# Predictions of a model fitted to DFT for materials that may not exist

We ran ML-HSE06 hybrid DFT on Mn2TmGaO6 (P1) and found that its electronic polarisability is 14.7 Å³ per formula unit.